Estimates from a network trained on simulations (not first-principles results):

compound & symmetry & theory & remark & predicted minimum direct energy gap [eV] \\
\hline
KNa2Th6Tl9P18 & R3m & ML-r²SCAN+rVV10 & - & 0.89 \\
triclinic Al$_4$ZnHgGe$_2$O$_{10}$ & P-1, no. 2 & ML-r²SCAN+rVV10 & - & 2.90 \\
CrScWO6 & P42nm & ML-r²SCAN+U & - & 2.22 \\
YFeH5 & Pnma & ML-HSE06 & - & 2.80 \\
PF3 & P63mc & ML-HSE06+D3 & - & 7.39 \\
triclinic C$_{12}$F$_{12}$SbI$_3$N$_2$ & P-1, no. 2 & ML-r²SCAN+rVV10 & - & 2.01 \\
CaBi2S4 & R-3m & ML-GW (G₀W₀@r²SCAN) & - & 1.99 \\
Al$_2$LuO$_6$Y & P2$_1$/m & ML-HSE06 & - & 7.24 \\
orthorhombic calcium peroxide (CaO$_2$) & Immm, no. 71 & ML-HSE06 & - & 4.75 \\
triclinic C$_{18}$H$_{38}$CuAs$_{14}$Ca & P-1, no. 2 & ML-HSE06 & - & 1.58 \\
monoclinic NaScTiO$_4$ & P2/c, no. 13 & ML-HSE06 & - & 4.91 \\
orthorhombic Lu$_2$BeTe$_4$ & Pnma, no. 62 & ML-r2SCAN & - & 1.28 \\
monoclinic SrZn$_{15}$S$_{16}$ & P2$_1$, no. 4 & ML-r²SCAN+rVV10 & - & 2.55 \\
orthorhombic CuMn$_3$O$_4$ & Pmma, no. 51 & ML-r²SCAN+U & - & 0.87 \\
Ag2CdF4 & Cmmm & ML-r²SCAN+rVV10 & - & 1.07 \\
monoclinic CoAg$_3$PtF$_{10}$ & Cc, no. 9 & ML-LAK & - & 1.36 \\
TlPrO2 & Pmmn & ML-r²SCAN+rVV10 & 4f levels left out & 1.38 \\
Ag2HgSiSe4 & I-42m & ML-r²SCANh & - & 0.93 \\
Ag$_{14}$Ti$_{3}$RbKO$_{14}$ & Cm & ML-r2SCAN & - & 1.25 \\
orthorhombic Ag$_2$PdBr$_2$Cl$_2$ & Cmmm, no. 65 & ML-r²SCAN+rVV10 & - & 1.02 \\
monoclinic Ag(ScF$_4$)F$_2$ & C2/m, no. 12 & ML-HSE06 & - & 3.16 \\
trigonal Ba$_3$TiSn$_2$O$_9$ & P-3m1, no. 164 & ML-r2SCAN & - & 3.25 \\
rhombohedral RbBa$_3$SbO$_6$ & R-3c, no. 167 & ML-r2SCAN & - & 3.52 \\
orthorhombic Sc$_2$WO$_6$ & Pbcn, no. 60 & ML-r²SCAN+U & - & 3.72 \\
triclinic In$_{13}$H$_{18}$O$_2$ & P-1, no. 2 & ML-r²SCAN+rVV10 & - & 0.94 \\
orthorhombic Rb$_3$GeO$_2$ & Pnnm, no. 58 & ML-r²SCAN+rVV10 & - & 0.75 \\
K2Ca2Si2O7 & C2/m & ML-HSE06 & - & 6.45 \\
monoclinic Ca$_4$Fe$_4$As$_2$O$_{12}$(O$_2$) & Cm, no. 8 & ML-HSE06 & - & 1.85 \\
orthorhombic silver antimony selenide (AgSbSe$_2$) & P2$_1$2$_1$2$_1$, no. 19 & ML-HSE06 & - & 1.64 \\
BiPSe3 & R-3 & ML-HSE06 & - & 1.57 \\
rhombohedral Hf$_2$ZrTi$_4$GeO$_{16}$ & R-3m, no. 166 & ML-HSE06 & - & 4.25 \\
triclinic MnTi$_3$O$_7$ & P-1, no. 2 & ML-HSE06 & - & 2.66 \\